Machine-learning estimates, not calculations

| compound | space group | case | functional | remark | result |
|---|---|---|---|---|---|
| monoclinic hafnium oxide | - | copper interstitial complexed with a sodium interstitial | ML-HSE06 | shallow levels aren't counted | (+4/+3) defect level above the top of the valence band 0.45 eV |
| ordered ferroelectric Hf$_{0.5}$Zr$_{0.5}$O$_2$ | Pc | interstitial manganese diffusion, 3+ charge state | ML-estimated r2SCAN | - | migration barrier 2.18 eV |